In place of calculations or measurements, all entries below give a machine-learned model's estimate of what the named method would yield. Some random noise has been added.

Entry for a pair made of an O vacancy defect and a Se dopant on an O site in alpha-quartz silica (P3_221): ML-estimated HSE06 pairing energy (positive means attraction) for neutral pair from neutral constituents = 0.39 eV.
If ML-estimated HSE06 is used for interstitial C next to interstitial Ti in wurtzite GaN (P63mc), the resulting E_bind for neutral pair from neutral constituents (positive means attraction) is 2.96 eV.
Going by ML-estimated HSE06, the binding energy (neutral defects, > 0 is attractive) for the ($\mathrm{C_{As}}$ + $\mathrm{Al_{i}}$) complex in zinc-blende gallium monoarsenide should be 1.6 eV.
The ML-estimated HSE06 value of the binding energy E<sub>b</sub> (neutral defects, positive = bound) for Co on Zr's site next to Y on Hf's site in HfZrO4 (Pc, an ordered alloy) is 0.34 eV.
Our ML-estimated HSE06 estimate of the binding energy (positive if they attract) (between neutral defects) for interstitial Li next to interstitial Li in rhombohedral LaAlO3 (R-3c) is 1.08 eV.
We report the ML-estimated HSE06 binding energy (positive if they attract) (between neutral defects) for a Pt–Sb defect pair (Pt_i–Sb_Al) in corundum (Al2O3) as 1.57 eV.
Q: What is the ML-estimated HSE06 binding energy (neutral defects, isolated defects minus complex) for Br on O's site next to Pd on Cu's site in Cu2O (Pn-3m)? A: about 0.8 eV.
ML-estimated HSE06 predicts the binding energy of the complex (positive = bound) for neutral pair from neutral constituents for the Be_Si-Al_i complex in 4H-SiC to be about 6.67 eV.
For a system consisting of the B–Ga complex (B_{i}–Ga_{Zn}) in zinc blende ZnS, the ML-estimated HSE06 binding energy Eb (neutral pair from neutral constituents, isolated defects minus complex) is 1.3 eV.
The ML-estimated HSE06 functional places the defect binding energy (pair and separate parts all uncharged, positive means bound) for the nearest-neighbour pair of an adsorbed copper atom and vanadium occupying one Mo site in molybdenum disulfide monolayer at 2.3 eV.
System: a hydrogen dopant on an oxygen site neighboring a phosphorus dopant on an oxygen site in cubic O3Y2; functional: ML-estimated HSE06; binding energy (positive if they attract) (between neutral defects): 0.8 eV.
Based on ML-estimated HSE06, the binding energy of the complex (positive if bound) for neutral pair from neutral constituents for the complex formed by lithium in an interstitial position and an aluminum atom occupying a gallium lattice site in CuAu-type InGaAs₂ (ordered alloy) is estimated at 0.8 eV.
